Surrogate-model predictions

crystal & space group & case & theory & result \\
\hline
4H-silicon carbide & - & chlorine interstitial paired with vanadium replacing silicon & surrogate DFT-HSE06 & binding energy (positive if they attract) (Fermi level at the conduction band's bottom) 0.67 eV \\
monoclinic hafnium oxide & P2$_1$/c & nitrogen interstitial paired with a cobalt interstitial (N$_{\mathrm{i}}$–Co$_{\mathrm{i}}$) & ML-predicted DFT-HSE06 & binding energy (positive if they attract) (Co_i(+3) + N_i(+3) → Co_i–N_i(+6)) -1.55 eV \\
wurtzite GaN & P63mc & C on Ga's site next to interstitial Co & ML-DFT-HSE06 & binding energy (positive if they attract) (Fermi level at the conduction band's bottom) 1.58 eV \\
diamond cubic silicon & - & silicon self-interstitial paired with a hydrogen interstitial (Si$_{\mathrm{i}}$–H$_{\mathrm{i}}$) & ML-estimated DFT-HSE06 & binding energy (positive if they attract) (H_i(+1) + Si_i(0) → H_i–Si_i(+1)) 2.53 eV \\
monoclinic ZrO2 & P21/c & interstitial Li next to interstitial O & ML-DFT-HSE06 & binding energy (positive if they attract) (Fermi level at the host's own trapped hole's level) -0.85 eV \\
wurtzite AlN & P63mc & Cd on Al's site next to Se on N's site & ML-estimated DFT-HSE06 & binding energy (positive if they attract) (Cd_Al(+1) + Se_N(+1) → Cd_Al–Se_N(+2)) 1.35 eV \\